Source of all values: a machine-learned model estimating the named method's output, not calculations or measurements. Some random noise has been added.

The table lists the estimated DFT-r2SCAN relaxed interfacial work of separation for strontium (001) on yttrium monosilicide (010) with 1.81 ML of sulfur between them (remark: not checked against measurements) as 0.1 J m⁻².
For palladium (001) deposited over silicon at 0.17 monolayer coverage on baddeleyite-structured hafnium oxide (-111) (remark: this method failed a lab check: a work of adhesion's change between two substrates), the estimated r2SCAN+rVV10 relaxed work of adhesion is 1.4 J m⁻².
For the relaxed interfacial work of separation of aluminum (001) on molybdenum disilicide (001) with 9.8 hydrogen atoms per square nanometre trapped beneath the film (remark: this method has passed no lab check, and failed one on pairs that react), estimated r2SCAN+rVV10 yields about 1.6 J m⁻².
For the film-substrate work of separation (including relaxation, with the impurity remaining on the surface where it is more stable) for the CuZn (110)-on-Zr-terminated zirconium tin carbide (0001) interface carrying fluorine at 13.3 atoms per nm² (remark: not checked against measurements), the estimated DFT-r2SCAN value is about 0.2 J m⁻².
In estimated r2SCAN+rVV10, the work of separation (relaxed, with the impurity staying on whichever surface gives the lower energy) associated with titanium nitride (001) on B-terminated ditantalum boride (001) with sulfur at a dose of 6.7e14 cm^-2 where the two meet (remark: this method has passed no lab check, and failed one on pairs that react) is 1.1 J m⁻².
Estimated interfacial work of separation for the rhodium (111)/calcium carbonate (10-14) stack with 0.85 ML of sulfur between the layers (remark: this method failed a lab check: a work of adhesion's change between two substrates) (estimated r2SCAN+rVV10): 0.25 J m⁻².
Our estimated r2SCAN+rVV10 estimate of the relaxed separation work for baddeleyite-structured hafnium oxide (111) coated with copper (111), with a sheet density of 1.2e15 manganese atoms per cm² at the boundary (remark: this method failed a lab check: a work of adhesion's change between two substrates) is 2.0 J m⁻².
Based on estimated r2SCAN+rVV10, the film-substrate work of separation (including relaxation, with the impurity remaining on the surface where it is more stable) for the titanium nitride (001)/vanadium monoboride (111) stack with a sheet density of 4.8e14 hydrogen atoms per cm² between the layers (remark: this method has passed no lab check, and failed one on pairs that react) is estimated at 1.17 J m⁻².
